Estimated by a model fitted to DFT

ML-estimated HSE06 hybrid DFT gives a B-on-N antisite next to the vanadium interstitial in h-BN (P63/mmc) (remark: shallow levels aren't counted) a transition level below conduction band (0/-1) of 1.41 eV.